crystal	symmetry	case	method	remark	result
amorphous silicon aluminum oxynitride (Si0.83Al0.17O0.898N0.678)	-	-	ML-r2SCAN+rVV10	a learned potential made the glass	density 2.76 g/cm³
Al22GdO34 (110) surface	P-1	from the bulk band edges	ML-DFT-HSE06	-	ionization potential 3.63 eV